interface of Zn₀.₁₂₅Cd₀.₈₇₅S with CdSe (substrate: InAs(001)) | ML-HSE06 with spin–orbit coupling | predicted band gap of CdSe: 1.34 eV
interface of ZnS₀.₃₁₂₅Se₀.₅Te₀.₁₈₇₅ with In₀.₂₅Al₀.₃₁₂₅Ga₀.₄₃₇₅As (substrate: GaAs(001)) | ML-HSE06 with spin–orbit coupling | predicted band gap of In₀.₂₅Al₀.₃₁₂₅Ga₀.₄₃₇₅As: 1.46 eV
interface of GaAs₀.₆₂₅Sb₀.₃₇₅ with CdS (substrate: CdS₀.₆₈₇₅Se₀.₃₁₂₅(001)) | ML-HSE06 with spin–orbit coupling | predicted band gap of CdS: 2.02 eV
In0.875Ga0.125As/InAs0.8125Sb0.1875 on GaSb(001) | ML-HSE06 with spin–orbit coupling | predicted band gap of InAs₀.₈₁₂₅Sb₀.₁₈₇₅: 0.106 eV
interface of InAs₀.₈₇₅Sb₀.₁₂₅ with AlSb (substrate: ZnTe(001)) | ML-HSE06 with spin–orbit coupling | predicted band gap of AlSb: 1.40 eV
GaAs0.6875Sb0.3125/In0.25Ga0.75As0.9375Sb0.0625 on In0.535Al0.465As(001) | ML-HSE06 with spin–orbit coupling | predicted band gap of In₀.₂₅Ga₀.₇₅As₀.₉₃₇₅Sb₀.₀₆₂₅: 0.530 eV
interface of Al₀.₆₈₇₅Ga₀.₃₁₂₅P with In₀.₁₂₅Al₀.₇₅Ga₀.₁₂₅P₀.₈₁₂₅Sb₀.₁₈₇₅ (substrate: Hg₀.₀₆₂₅Zn₀.₉₃₇₅S(110)) | ML-HSE06 with spin–orbit coupling | predicted band gap of In₀.₁₂₅Al₀.₇₅Ga₀.₁₂₅P₀.₈₁₂₅Sb₀.₁₈₇₅: 1.21 eV
Zn0.625Cd0.375Se/Zn0.5625Cd0.3125Mg0.125Se on Zn0.625Cd0.375Se(001) | ML-HSE06 with spin–orbit coupling | predicted band gap of Zn₀.₅₆₂₅Cd₀.₃₁₂₅Mg₀.₁₂₅Se: 2.05 eV
interface of In₀.₃₇₅Ga₀.₆₂₅N with Al₀.₈₁₂₅Ga₀.₁₈₇₅N (substrate: AlN(0001)) | ML-HSE06 with spin–orbit coupling | predicted band gap of Al₀.₈₁₂₅Ga₀.₁₈₇₅N: 5.14 eV
interface of AlAs₀.₈₇₅Sb₀.₁₂₅ with GaAs₀.₆₂₅Sb₀.₃₇₅ (substrate: MgSe(110)) | ML-HSE06 with spin–orbit coupling | predicted band gap of GaAs₀.₆₂₅Sb₀.₃₇₅: 0.557 eV
In0.1875Ga0.8125As0.1875Sb0.8125/In0.1875Al0.0625Ga0.75Sb on InP(001) | ML-HSE06 with spin–orbit coupling | predicted band gap of In₀.₁₈₇₅Al₀.₀₆₂₅Ga₀.₇₅Sb: 0.528 eV
interface of In₀.₅₆₂₅Ga₀.₄₃₇₅As₀.₈₁₂₅P₀.₁₈₇₅ with In₀.₁₂₅Al₀.₈₇₅As₀.₇₅P₀.₂₅ (substrate: GaAs(001)) | ML-HSE06 with spin–orbit coupling | predicted band gap of In₀.₁₂₅Al₀.₈₇₅As₀.₇₅P₀.₂₅: 1.96 eV
Si0.9375Sn0.0625/Si0.71875Ge0.28125 on Si0.78125Ge0.21875(001) | ML-HSE06 with spin–orbit coupling | predicted band gap of Si₀.₇₁₈₇₅Ge₀.₂₈₁₂₅: 1.01 eV
GaSb/CdS0.0625Se0.9375 on CdTe(001) | ML-HSE06 with spin–orbit coupling | predicted band gap of CdS₀.₀₆₂₅Se₀.₉₃₇₅: 0.83 eV
interface of GaAs₀.₉₃₇₅P₀.₀₆₂₅ with Hg₀.₆₈₇₅Mg₀.₃₁₂₅S (substrate: GaAs₀.₇₅P₀.₂₅(001)) | ML-HSE06 with spin–orbit coupling | predicted band gap of Hg₀.₆₈₇₅Mg₀.₃₁₂₅S: 1.31 eV
interface of In₀.₁₂₅Al₀.₈₇₅As with InAs₀.₂₅P₀.₇₅ (substrate: GaAs(001)) | ML-HSE06 with spin–orbit coupling | predicted band gap of InAs₀.₂₅P₀.₇₅: 1.13 eV